Estimates, from a fitted model

Columns: ML-estimated atomic volume [Å^3]; ML-estimated thermal conductivity [W/(cm K)]; ML-estimated formation enthalpy per atom [eV/atom]; ML-estimated compression modulus [GPa]; ML-estimated Debye temperature [K]
Eu2Si4O4H6F: 13.6, 0.0198, -1.61, 37.3, 322
BaLaCuAlO5: 12.9, 0.0371, -2.92, 121, 430
Cs2Na2Se3: 34, 0.0054, -1.13, 18.0, 158
C5H10As3O2Br3Cl4: 16.6, 0.0134, -0.30, 8.6, 174
BaTb2MoO7: 14.2, 0.0117, -3.19, 111, 379
KCd6V7O24: 14.0, 0.0210, -2.11, 83, 349
Pd2Pt: 14.8, 0.68, -0.02, 227, 266
GeH18N2O14F4: 9.1, 0.0113, -0.95, 18.1, 310